According to ML-r²SCAN, the (102) face of Sn2CuC in Pnma has an adsorption energy of H2O by r2SCAN of -0.46 eV. At the ML-RPBE level, the (11-26) surface of Ba2PSb in R3m shows an adsorption energy of N by RPBE of 0.52 eV. According to ML-BEEF-vdW, on RPBE's structures, the (110) face of LaCo in Pm-3m has an adsorption energy of HCOO by BEEF-vdW of -3.09 eV. According to ML-RPBE, the (110) face of Pd3W5 in Im-3m has an adsorption energy of N by RPBE of -1.71 eV. According to an ML model of the study of adsorption in HSE06 (starting from r2SCAN+rVV10's structures), the (100) surface of BaGa5Cu2 in Immm has an adsorption energy of CO by HSE06 of -0.67 eV. At the ML-RPBE level, the (110) surface of MnCo5Au4 in P4/mmm shows an adsorption energy of N by RPBE of -0.21 eV. At the ML-RPBE level, the (103) face of Zr3Ta14Al7Ga4Fe2 in P4/nmm shows an adsorption energy of N by RPBE of -2.39 eV. At the ML-RPBE level, the (1-10) face of Ni9CdInSnAs3 in P-1 shows an adsorption energy of N by RPBE of 0.58 eV. According to ML-RPBE, the (112) face of MnIrPd6 in P4/mmm has an adsorption energy of N by RPBE of -0.10 eV. At the ML model of the study of adsorption in HSE06 (starting from r2SCAN's structures) level, the (101) surface of BaCaF6 in P42/mcm shows an adsorption energy of H by HSE06 of -1.66 eV. According to an ML model of the study of adsorption in HSE06+D4 (starting from r2SCAN+rVV10's structures), the (11-20) face of BaLa4Ga10NiSn2 in P3m1 has an adsorption energy of CO by HSE06+D4 of -1.51 eV. According to ML-r²SCAN, the (10-13) face of IrZnIn2 in P6_3/mmc has an adsorption energy of F by r2SCAN of -0.88 eV. According to an ML model of the study of adsorption in HSE06+D4 (starting from r2SCAN's structures), the (112) face of NaLaO2 in I4_1/amd has an adsorption energy of OH by HSE06+D4 of 0.71 eV. At the ML-RPBE level, the (001) face of Zr2Cu2Sb2S in C2 shows an adsorption energy of N by RPBE of 0.30 eV. According to an ML model of the study of adsorption in HSE06+D4 (starting from r2SCAN's structures), the (0001) face of YScTeO6 in P-31c has an adsorption energy of OH by HSE06+D4 of 1.80 eV. At the ML-r²SCAN level, the (110) face of RbPt4Ga4 in I422 shows an adsorption energy of CO by r2SCAN of -1.30 eV. At the ML-r²SCAN level, the (01-18) surface of Ga3PO7 in R3m shows an adsorption energy of NH3 by r2SCAN of -1.79 eV. According to an ML model of the study of adsorption in HSE06+D4 (starting from r2SCAN's structures), the (001) face of YMnAl5 in P4/mmm has an adsorption energy of CO by HSE06+D4 of -1.84 eV. At the ML model of the study of adsorption in HSE06 (starting from r2SCAN's structures) level, the (001) face of Ni3Pt2Mn4 in I4/mmm shows an adsorption energy of H by HSE06 of -0.41 eV. According to an ML model of the study of adsorption in HSE06 (starting from r2SCAN's structures), the (110) face of ZnIn2GeN4 in Pmn2_1 has an adsorption energy of S by HSE06 of -0.30 eV. At the ML model of the study of adsorption in HSE06+D4 (starting from r2SCAN+rVV10's structures) level, the (150) face of LaPd in Cmcm shows an adsorption energy of CO by HSE06+D4 of -1.60 eV. According to ML-RPBE, the (0001) face of NbFe5Pt in R-3m has an adsorption energy of O by RPBE of -0.71 eV. According to ML-RPBE, the (100) face of Pd7Be4Cs in P4/nmm has an adsorption energy of H by RPBE of -0.22 eV. According to an ML model of the study of adsorption in HSE06 (starting from r2SCAN's structures), the (211) face of CaNi4P2 in P4_2/mnm has an adsorption energy of H by HSE06 of -0.76 eV. At the ML-r²SCAN level, the (100) face of LaY2RhAl3Si2 in Amm2 shows an adsorption energy of F by r2SCAN of -2.88 eV. At the ML-RPBE level, the (210) face of Mn6Ni16As7 in Fm-3m shows an adsorption energy of H by RPBE of -0.62 eV. At the ML-r²SCAN level, the (10-11) surface of Nb2PdAl3 in P63/mmc shows an adsorption energy of OH by r2SCAN of -1.74 eV. According to ML-RPBE, the (101) face of La6YAl3GaRu6 in Pm has an adsorption energy of OOH by RPBE of 1.84 eV. According to ML-RPBE, the (10-17) surface of CaAcOsO6 in R3m has an adsorption energy of CO by RPBE of -0.50 eV. According to ML-RPBE, the (001) face of Sc4Ca2O in I4/mmm has an adsorption energy of N by RPBE of -2.90 eV. At the ML-RPBE level, the (11-20) face of Hf16Ti21Ge22 in P6_3/mcm shows an adsorption energy of CO by RPBE of -2.51 eV. At the ML-RPBE level, the (10-12) face of LaPdSb in P6_3/mmc shows an adsorption energy of CO by RPBE of -1.00 eV.